# Values estimated by a neural network for possibly hypothetical materials (not simulated directly)

ML-r²SCAN+rVV10 run on (116)-oriented Rb4CdBr4Cl2 surface (I41/acd), from the bulk band edges finished: ionization potential = 6.10 eV
ML-r²SCAN run on (001)-oriented In2TeSe4 surface (C2/m), from the bulk band edges finished: ionization potential = 5.43 eV
ML-HSE06 run on (001)-oriented Fr4Ru2OCl10 surface (I4/mmm), from the bulk band edges finished: ionization potential = 5.78 eV
ML-HSE06 run on (010)-oriented Sr2BiV3O11 surface (P-1), from the bulk band edges finished: ionization potential = 7.57 eV
ML-HSE06 run on Ca2VCu2AsO9 (I-4m2), (100) surface, from the bulk band edges finished: ionization potential = 7.82 eV
ML-HSE06 run on (201)-oriented CsMg2Zn2P3 surface (Pmmm), from the bulk band edges finished: ionization potential = 3.95 eV
ML-HSE06 run on BaAu2SnS4 (C2221), (001) surface, from the bulk band edges finished: ionization potential = 4.20 eV
ML-HSE06 run on (001)-oriented CsKMo3O10 surface (P-1), from the bulk band edges finished: ionization potential = 7.54 eV
ML-HSE06 run on (101)-oriented CaAu2F8 surface (I422), from the bulk band edges finished: ionization potential = 10.34 eV
ML-r²SCAN run on (100)-oriented Ba3ZrSn3Ge2Se5S10 surface (C2/c), from the bulk band edges finished: ionization potential = 5.75 eV
ML-HSE06 run on (100)-oriented Ca4Mn9S9 surface (P-1), from the bulk band edges finished: ionization potential = 4.34 eV
ML-r²SCAN+rVV10 run on (110)-oriented Sr3LaSbTe3 surface (P4/mmm), from the bulk band edges finished: ionization potential = 3.78 eV
ML-HSE06 run on (100)-oriented Ga7AlSb8 surface (F-43m), from the bulk band edges finished: ionization potential = 4.62 eV
ML-r²SCAN+rVV10 run on (112)-oriented K2SmAs2P2S12 surface (I41/acd), from the bulk band edges (remark: 4f levels left out) finished: ionization potential = 5.77 eV
ML-HSE06 run on (001)-oriented Ba5SiSn3Te4S9 surface (P1), from the bulk band edges finished: ionization potential = 5.48 eV
ML-r²SCAN run on Mg4PtO6 (R-3c), (11-20) surface, from the bulk band edges finished: ionization potential = 4.86 eV
ML-r²SCAN run on Ra2CaSeO6 (Fm-3m), (100) surface, from the bulk band edges finished: ionization potential = 4.34 eV
ML-HSE06 run on (001)-oriented Mg2ZrSi4O12 surface (P2/m), from the bulk band edges finished: ionization potential = 9.44 eV
ML-r²SCAN run on (010)-oriented lanthanum rhodate surface (Pnma), from the bulk band edges finished: ionization potential = 5.38 eV
ML-HSE06 run on (010)-oriented Cu2GeTeO2 surface (Imm2), from the bulk band edges finished: ionization potential = 5.23 eV
ML-r²SCAN run on (110)-oriented lithium borohydride surface (P42/m), from the bulk band edges finished: ionization potential = 7.84 eV
ML-HSE06 run on (001)-oriented Ba3As2O6 surface (P-1), from the bulk band edges finished: ionization potential = 4.81 eV
ML-r²SCAN run on (101)-oriented AgMg2InS4 surface (Pmn21), from the bulk band edges finished: ionization potential = 6.25 eV
ML-r²SCAN run on (101)-oriented europium(III) fluoride surface (Pnma), from the bulk band edges finished: ionization potential = 8.03 eV